Rough figures, taken from calculations and perturbed at random

ferroelectric orthorhombic HfO2, C_O-Ti_Hf complex by approximate HSE06 → complex binding energy with E_F at the conduction band's bottom -0.95 eV
zinc-blende InP, nearest-neighbor pair of Si in place of one In atom and S in place of one P atom by approximate HSE06 → complex binding energy for total charge +2 -0.92 eV
β-Si3N4 (P63/m), Hf_Si-P_Si pair by approximate HSE06 → reaction energy gain for Hf_Si(0) + P_Si(-1) → Hf_Si–P_Si(-1) 0.97 eV
corundum (Al2O3), nearest-neighbour pair of La occupying one Al site and the V_O defect by approximate HSE06 (remark: a lower state of La_Al–v_O(+3) may be missing) → binding energy (positive if they attract) (La_Al(+1) + v_O(+2) → La_Al–v_O(+3)) 1.91 eV
hexagonal La2O3 (P-3m1), substitutional Ge on the La sublattice paired with a vacancy on the O site by approximate HSE06 → E_B (neutral) 2.1 eV
Hf0.5Zr0.5O2 in hafnia's polar orthorhombic form, with Hf and Zr in alternate (001) planes, complex of W on the Hf sublattice and substitutional C on the O site at nearest-neighbour separation by approximate HSE06 (remark: some electrons of C_O–W_Hf(-4) may be the host's own) → fixed-charge binding energy (q = -4) 0.42 eV
ZB GaAs, O_As-Se_As pair by approximate HSE06 → binding energy for O_As(+1) + Se_As(+1) → O_As–Se_As(+2) -0.31 eV
α-quartz SiO2, S-on-O substitution next to the Ge_Si substitutional defect by approximate HSE06 → binding energy (positive if they attract) (between neutral defects) 0.95 eV
4H-SiC, Cl on C's site next to N on C's site by approximate HSE06 → binding energy for E_F pinned at the conduction band's bottom 0.59 eV
bixbyite In2O3 (Ia-3), nearest-neighbour configuration of substitutional N on the O site and an empty In lattice site by approximate HSE06 → binding energy (Fermi level at the conduction band's bottom) 1.29 eV
C (Fd-3m), N_C-N_C complex by approximate HSE06 → complex binding energy for total charge +1 1.42 eV
bixbyite Y2O3, complex of an Al_Y substitution and interstitial O by approximate HSE06 → binding energy (positive if they attract) (Al_Y(0) + O_i(0) → Al_Y–O_i(0)) 0.4 eV
cubic BN, nearest-neighbor pair of Mg in place of one B atom and Be on the B site by approximate HSE06 → pair binding energy (Be_B(-1) + Mg_B(+1) → Be_B–Mg_B(0)) 0.99 eV
rock-salt MgO, N on O's site next to N on O's site by approximate HSE06 (remark: N_O–N_O(+4) may not be converged; N_O(+4) may not be converged) → pair binding energy for a Fermi level at the valence band's top 2.68 eV
wurtzite GaN (P63mc), Sc_Ga-Li_i complex by approximate HSE06 → binding energy (positive if they attract) (Sc_Ga(0) + Li_i(+1) → Sc_Ga–Li_i(+1)) 0.28 eV
hexagonal GeO2, complex of F replacing an O atom and a Hf atom occupying a Ge site by approximate HSE06 (remark: F_O–Hf_Ge(-1) has rearranged away from the named sites) → binding energy (positive if they attract) (F_O(-1) + Hf_Ge(0) → F_O–Hf_Ge(-1)) 0.35 eV
zincite (ZnO), empty O lattice site paired with a vacancy on the O sublattice at nearest-neighbour distance by approximate HSE06 → binding energy of the complex formed via v_O(0) + v_O(0) → v_O–v_O(0) 0 eV
2H-MoS2 (P63/mmc), N on S's site next to Se on S's site by approximate HSE06 (remark: N_S–Se_S(-1) has its parts in two layers) → complex binding energy with E_F at mid-gap 0.03 eV
diamond cubic Si (Fd-3m), substitutional Te on the Si site paired with Ga occupying one Si site at nearest-neighbour distance by approximate HSE06 → binding energy (positive if they attract) (between neutral defects) 2.2 eV
Si2N2O (Cmc21), first-neighbour pair formed by one P atom in place of a host Si atom and the F-on-O substitution by approximate HSE06 → binding energy for F_O(-1) + P_Si(+1) → F_O–P_Si(0) 2.4 eV
beta-Ga2O3, complex of Ge replacing a Ga atom and a H interstitial by approximate HSE06 → energy gain upon Ge_Ga(+1) + H_i(+1) → Ge_Ga–H_i(+2) 0.17 eV
cubic BAs (F-43m), Si_B-Si_B pair by approximate HSE06 → binding energy with pair and constituents neutral 0.63 eV
bixbyite Sc2O3, Al on Sc's site next to a vacancy of O by approximate HSE06 → binding energy (Fermi level at mid-gap) 0.5 eV
rutile SnO2 (P42/mnm), complex of F replacing an O atom and a missing Sn atom by approximate HSE06 (remark: F_O–v_Sn(+2) can rearrange into a lower defect; the host may rearrange around F_O–v_Sn(+2); a lower state of F_O–v_Sn(+2) may be missing; F_O–v_Sn can rearrange into a lower defect; v_Sn(0) can rearrange into a lower defect; the host may rearrange around v_Sn(0); v_Sn can rearrange into a lower defect) → energy gain upon F_O(+1) + v_Sn(0) + h⁺ → F_O–v_Sn(+2) 2.5 eV